Q: What does ML-r2SCAN+rVV10 give for melt-quenched amorphous Si$_{0.71}$Zr$_{0.29}$O$_2$ (remark: a learned potential made the glass)?
A: The E-modulus is 70 GPa.

Task: estimate the ML-r2SCAN+rVV10 result for amorphous Si62Ca23Co15 oxynitride with 64% N (remark: a learned potential made the glass).
Answer: E-modulus 138 GPa

Q: What does ML-r2SCAN+rVV10 give for melt-quenched amorphous Ga$_{15}$Ge$_{45}$Si$_8$Ta$_{32}$ (remark: a learned potential made the glass)?
A: The E-modulus is 115 GPa.

Q: What does ML-r2SCAN+rVV10 give for melt-quenched amorphous Ti$_{0.46}$Si$_{0.44}$Ta$_{0.1}$O$_{2.05}$ (remark: a learned potential made the glass)?
A: The E-modulus is 77 GPa.

Q: What does ML-r2SCAN+rVV10 give for melt-quenched amorphous Ge$_{0.71}$Ga$_{0.22}$Ti$_{0.07}$O$_{1.89}$ (remark: a learned potential made the glass)?
A: The E-modulus is 53 GPa.

Q: What does ML-r2SCAN+rVV10 give for melt-quenched amorphous N$_{33}$Sn$_{67}$ (2.895 g/cm3) (remark: a learned potential made the glass)?
A: The E-modulus is 105 GPa.

Task: estimate the ML-r2SCAN+rVV10 result for amorphous Si37B24Al24Ti15 oxide (remark: a learned potential made the glass).
Answer: E-modulus 65 GPa

Task: estimate the ML-r2SCAN result for a-Al$_9$B$_{36}$Co$_{35}$Cr$_{20}$ (remark: a learned potential made the glass; the modulus is about 15% above a fully relaxed glass's).
Answer: E-modulus 210 GPa

Q: What does ML-r2SCAN+rVV10 give for melt-quenched amorphous In$_{0.33}$P$_{0.28}$Si$_{0.23}$B$_{0.16}$O$_{1.895}$ (remark: a learned potential made the glass)?
A: The E-modulus is 62 GPa.

Task: estimate the ML-r2SCAN+rVV10 result for melt-quenched amorphous Hf$_{0.71}$Si$_{0.15}$Sr$_{0.14}$O$_x$N$_y$ (N/(N+O) = 0.5) (remark: a learned potential made the glass).
Answer: E-modulus 134 GPa

Task: estimate the ML-r2SCAN+rVV10 result for melt-quenched amorphous Ti$_{0.81}$La$_{0.15}$Ge$_{0.04}$O$_{1.925}$ (remark: a learned potential made the glass).
Answer: E-modulus 113 GPa

Q: What does ML-r2SCAN+rVV10 give for melt-quenched amorphous Si$_{0.47}$Ti$_{0.27}$Sr$_{0.26}$O$_{1.74}$ (remark: a learned potential made the glass)?
A: The E-modulus is 70 GPa.

Q: What does ML-r2SCAN+rVV10 give for amorphous In47Zn26N20Ga7 oxide (remark: a learned potential made the glass)?
A: The E-modulus is 97 GPa.

Q: What does ML-r2SCAN+rVV10 give for melt-quenched amorphous Si$_{0.39}$In$_{0.31}$W$_{0.17}$Ga$_{0.13}$O$_{1.95}$ (remark: a learned potential made the glass)?
A: The E-modulus is 67 GPa.

Q: What does ML-r2SCAN+rVV10 give for amorphous La75Lu25 oxide (remark: a learned potential made the glass)?
A: The E-modulus is 82 GPa.

Q: What does ML-r2SCAN+rVV10 give for melt-quenched amorphous AlO$_x$N$_y$ (N/(N+O) = 0.35) (remark: a learned potential made the glass)?
A: The E-modulus is 190 GPa.

Task: estimate the ML-r2SCAN+rVV10 result for melt-quenched amorphous Mg$_{0.36}$W$_{0.34}$Ti$_{0.3}$O$_{1.98}$ (remark: a learned potential made the glass).
Answer: E-modulus 77 GPa

Q: What does ML-r2SCAN+rVV10 give for melt-quenched amorphous Se$_{30}$Te$_{26}$Zr$_{44}$ (remark: a learned potential made the glass)?
A: The E-modulus is 54 GPa.

Task: estimate the ML-r2SCAN+rVV10 result for amorphous S55Sn28Ag17 oxide (remark: a learned potential made the glass).
Answer: E-modulus 53 GPa

Task: estimate the ML-r2SCAN+rVV10 result for melt-quenched amorphous Ge$_{0.71}$Ba$_{0.2}$Zn$_{0.09}$O$_{1.71}$ (remark: a learned potential made the glass).
Answer: E-modulus 55 GPa

Q: What does ML-r2SCAN+rVV10 give for melt-quenched amorphous La$_{0.49}$Ta$_{0.31}$In$_{0.2}$O$_{1.81}$ (remark: a learned potential made the glass)?
A: The E-modulus is 89 GPa.

Task: estimate the ML-r2SCAN+rVV10 result for amorphous Al71Ti16B13 oxide (remark: a learned potential made the glass).
Answer: E-modulus 142 GPa

Q: What does ML-r2SCAN+rVV10 give for melt-quenched amorphous Ga$_{49}$S$_9$Se$_{25}$Y$_{17}$ (remark: a learned potential made the glass)?
A: The E-modulus is 62 GPa.

Task: estimate the ML-r2SCAN+rVV10 result for melt-quenched amorphous Al$_{0.47}$Li$_{0.27}$Si$_{0.14}$P$_{0.12}$O$_{1.42}$ (remark: a learned potential made the glass).
Answer: E-modulus 92 GPa